Approximate values from a learned model for real and hypothetical materials (not simulated directly).

amorphous Zn–Nb–As–Sb (57 at.% Zn, 24 at.% Nb, 15 at.% As and 4 at.% Sb) | ML-r2SCAN with HSE06's shift (remark: a learned potential made the glass; this method failed a lab check) | estimated Tauc optical gap: 2.3 eV
Sc₄Ag₃Al (P4/mmm, No. 123) | ML-r2SCAN meta-GGA | compression modulus: 87 GPa
Sb(0001) contact to ML PtS₂ | ML-r2SCAN+rVV10 with HSE06 band edges (remark: this method failed a lab check) | Ec − EF at the interface: 0.4 eV
amorphous lutetium zirconium hafnium oxynitride (Lu₀.₄₉Zr₀.₂₇Hf₀.₂₄O₁.₀₆₈N₀.₄₅₈) | ML-r2SCAN+rVV10 (remark: a learned potential made the glass) | formation energy relative to the pure elements: -3.1 eV per atom
amorphous silicon aluminum oxynitride (Si₀.₇₄Al₀.₂₆O₁.₅₅₂N₀.₂₁₂) | ML-r2SCAN meta-GGA (remark: a learned potential made the glass) | energy of formation (E_form): -2.7 eV per atom
amorphous Ti–Co–B (63 at.% Ti, 28 at.% Co and 9 at.% B) | ML-r2SCAN meta-GGA (remark: a learned potential made the glass) | mass density: 5.7 g/cc
Sc₃BiO₆ (R3̄, No. 148) | ML-r2SCAN meta-GGA | compression modulus: 159 GPa
Mo on amorphous ZrO2 with 7 O/nm² between them | ML-r2SCAN meta-GGA (remark: a learned potential made the glass) | rigid work of separation: 2.6 J/m2
Ba₂ZnGe₂Se₂S₄O (P1̄, No. 2) | ML-r2SCAN+rVV10 | compression modulus: 35 GPa
amorphous Ti₀.₇₅Nb₀.₂₅Ox | ML-r2SCAN+rVV10 (remark: a learned potential made the glass) | tensile modulus: 109 GPa
PtTe contact to ML Sb₂Te₃ | ML-r2SCAN+rVV10 | unrelaxed W_sep: 0.3 J/m2
Al₂F₇ (P2₁/m, No. 11), (010)-oriented surface, from the bulk band edges | ML-r2SCAN+rVV10 | ionization potential (IP): 11.2 eV
Cs₄LaPr₂Se₂S₄ (P2, No. 3) | ML-r2SCAN meta-GGA (remark: 4f levels left out) | estimated electronic band gap: 0.0 eV
La₂NiSb₄ (P4̄m2, No. 115), (110)-oriented surface | ML-r2SCAN meta-GGA | hydrogen adsorption energy calculated with the r²SCAN functional: -0.4 eV
Hf3Rh5 on 4H-SiC(0001) | ML-r2SCAN with HSE06 band edges (remark: this method failed a lab check) | Ec − EF at the interface: 1.4 eV
amorphous Mg–Te–S (2 at.% Mg, 52 at.% Te and 46 at.% S) | ML-r2SCAN+rVV10 (remark: a learned potential made the glass) | mass density: 4.4 g/cc
amorphous In–Si–Se (10 at.% In, 29 at.% Si and 61 at.% Se) | ML-r2SCAN with HSE06's shift (remark: a learned potential made the glass; this method failed a lab check) | estimated Tauc optical gap: 2.1 eV
bilayer YI3 | ML-r2SCAN+rVV10 (remark: this method failed a lab check) | W_sep: 0.17 J/m2
ScCr (Cmcm, No. 63), (010)-oriented surface | ML-r2SCAN+rVV10 | work function: 3.3 eV
KCdAs (P4/nmm), at 300 K | ML-r2SCAN meta-GGA | kL (no isotope scattering): 1.9 W m⁻¹ K⁻¹
C₇H₇N₅O₃ (P1̄, No. 2) | ML-r2SCAN+rVV10 | ΔHf: -0.2 eV per atom
TiRuO4 (Cmmm), neutral O vacancy, O-rich | ML-r2SCAN meta-GGA | ΔEf: 3.7 eV
Ti2MgBe2 (P4/mbm), (111) surface | ML-r2SCAN meta-GGA | work function: 3.9 eV
Rh2Si on 4H-SiC(000-1) | ML-r2SCAN meta-GGA | specific interfacial energy: 1.4 J/m2
AgGa₃As₂Te₂ (P4̄m2, No. 115), Ag vacancy hopping, ion charge: 1, path: the easiest | ML-r2SCAN+rVV10 on a learned potential's paths | activation barrier for hopping: 0.5 eV
La₂PBr₂ (2L) | ML-r2SCAN+rVV10 (remark: this method failed a lab check) | W_sep: 0.20 J/m2
amorphous Ge–Te–Se (26 at.% Ge, 51 at.% Te and 23 at.% Se) | ML-r2SCAN+rVV10 (remark: a learned potential made the glass) | mass density: 5.0 g/cc
BiCrSe₃ (R3m, No. 160), As_{Se} defect, in the growth that favours it most | ML-r2SCAN+rVV10 with HSE06 band edges (remark: further charges may be stable) | formation energy (EF = Eg/2): 0.3 eV
YZn (Pnma, No. 62), Zn_Y + Y_Zn antisite pair, charge: 0 | ML-r2SCAN meta-GGA | E_f (close antisite pair): 2.7 eV
ScIn₃B₁₀ (Cmmm, No. 65) | ML-r2SCAN meta-GGA | resistivity ρ at 300 K: 15 uOhm cm
Sc₄BAu₃ (P6₃/mmc, No. 194) | ML-r2SCAN meta-GGA | ΔHf: -0.7 eV per atom
NbWO4 (I41md), (100) surface | ML-r2SCAN meta-GGA | surface energy per unit area: 1.0 J/m2